Surrogate-model predictions

tetragonal SrTiO3, nearest-neighbor pair of a gallium atom occupying an oxygen site and a Fe_Ti substitution by surrogate HSE06 => energy released by the reaction Fe_Ti(-2) + Ga_O(-1) → Fe_Ti–Ga_O(-3) 0.49 eV
fluorite CaF2, single Ga atom replacing Ca paired with the N_F substitutional defect at nearest-neighbour distance by estimated HSE06 => binding energy (positive if they attract) (Ga_Ca(+1) + N_F(+1) → Ga_Ca–N_F(+2)) 0.65 eV
rhombohedral LaAlO3, Al vacancy next to interstitial C by estimated HSE06 => binding energy (positive if they attract) (v_Al(-1) + C_i(+4) → v_Al–C_i(+3)) 4.23 eV
germanium, Ge vacancy with a single Ni interstitial as its nearest neighbour by ML-estimated HSE06 => complex binding energy for total charge 0 1.31 eV
TiO2, Au_i carrying total charge -1, anatase by estimated HSE06 => hopping barrier for long-range diffusion 1.07 eV
monoclinic HfO2, aluminum in place of one hafnium atom paired with boron replacing a hafnium atom by ML-predicted HSE06 => binding energy for E_F pinned at mid-gap 0.32 eV
hexagonal La2O3, 1NN complex of the Mg_La substitutional defect with interstitial N by ML-predicted HSE06 (remark: shallow levels aren't counted) => +2/+1 thermodynamic level (from VBM) 1.69 eV
diamond cubic Si in Fd-3m, nearest-neighbor pair of an O interstitial and Pd at a Si site by surrogate HSE06 => neutral-state association energy 0.57 eV
HfSiO4 in I41/amd, Ba on Si's site next to Te on O's site by ML-estimated HSE06 (remark: shallow levels aren't counted) => +3/+2 level relative to the VBM 1.11 eV
AlN in P63mc, migration of interstitial Sb, wurtzite, charge 0 by surrogate r2SCAN => diffusion barrier 1.36 eV
bulk 2H-MoS2, complex of Ti on the Mo site and a Zn_Mo substitution by ML-estimated HSE06 (remark: shallow levels aren't counted) => ε(-1/-2) referenced to the valence band edge 0.66 eV
rock-salt MgO, P_O-Mn_i complex by surrogate HSE06 => binding energy at E_F = mid-gap 2.09 eV
hexagonal GaN, substitutional Mn on the Ga site next to interstitial Ni by ML-estimated HSE06 (remark: shallow levels aren't counted) => transition level above valence band (+1/0) 1.22 eV
diamond, Sb-on-C substitution and interstitial Li side by side by ML-estimated HSE06 (remark: shallow levels aren't counted) => transition level above valence band (+2/+1) 2.65 eV
CoSi2, Ta substituting Si and migrating via a Si vacancy, fluorite-type by ML-r2SCAN => kinetic barrier to long-range diffusion 2.23 eV
α-quartz SiO2 in P3221, nearest-neighbor pair of a K interstitial and a missing O atom by estimated HSE06 (remark: shallow levels aren't counted) => transition level above valence band (+3/+1) 1.79 eV
monoclinic ZrO2, Fe on Zr's site next to I on O's site by ML-predicted HSE06 => binding energy (Fermi level at mid-gap) 1.16 eV
bixbyite In2O3, Zn on the In sublattice immediately neighbouring the V_O defect by estimated HSE06 (remark: shallow levels aren't counted) => energy of the +2/+1 transition above the valence band top 0.22 eV
wurtzite ZnO in P63mc, tin at a zinc site beside a S_O substitution by estimated HSE06 => binding energy in the neutral charge state -0.01 eV
ceria (CeO2) in Fm-3m, Mg_Ce substitutional defect as a nearest neighbour of F on the O sublattice by surrogate HSE06 (remark: shallow levels aren't counted) => position of the +1/-1 level above the VBM 0.99 eV
β-Ga2O3, substitutional Br on the O site paired with substitutional Y on the Ga site at nearest-neighbour distance by ML-predicted HSE06 => binding energy (positive if they attract) (between neutral defects) -0.15 eV
GeO2 in P42/mnm, As migration by the interstitial mechanism, rutile, charge +3 by estimated HSE06 => activation energy for migration 1.8 eV
zinc-blende InP, K on interstitial sites with charge +1 by surrogate HSE06 => diffusion barrier 1.2 eV
sphalerite ZnTe, Hf_Zn-La_Zn complex by estimated HSE06 => energy gain upon Hf_Zn(0) + La_Zn(+1) → Hf_Zn–La_Zn(+1) 0.18 eV
BAs in F-43m, Ag migration by the interstitial mechanism, zinc-blende, charge 0 by ML-predicted r2SCAN => hopping barrier for long-range diffusion 0.94 eV
α-Al2O3, substitutional Mg on the Al sublattice next to interstitial Li by ML-HSE06 => energy released by the reaction Mg_Al(0) + Li_i(+1) → Mg_Al–Li_i(+1) 0.24 eV
cubic BN, In on B's site next to interstitial H by surrogate HSE06 (remark: shallow levels aren't counted) => ε(+1/-1) measured down from the conduction band edge 1.77 eV
wurtzite BeO in P63mc, nearest-neighbour pair of Ag occupying one Be site and one N atom in place of a host O atom by ML-estimated HSE06 => binding energy (attraction positive) for Ag_Be(0) + N_O(+1) → Ag_Be–N_O(+1) 1.63 eV
4H-SiC, 1NN complex of the N interstitial with a single Cu atom replacing C by ML-predicted HSE06 => pair binding energy (Cu_C(-1) + N_i(0) → Cu_C–N_i(-1)) 1.59 eV
zinc-blende ZnSe in F-43m, nearest-neighbour configuration of Nb at a site normally held by Zn and Zr occupying one Zn site by ML-HSE06 (remark: shallow levels aren't counted) => position of the +3/+2 level above the VBM 1.27 eV
zinc-blende SiGe in F-43m, Bi_Ge-Cr_Si pair, an ordered alloy by estimated HSE06 (remark: shallow levels aren't counted) => +1/0 level relative to the VBM 0.6 eV
β-Si3N4, K replacing a Si atom paired with a S atom occupying a N site by ML-estimated HSE06 (remark: shallow levels aren't counted) => transition level above valence band (+2/+1) 0.35 eV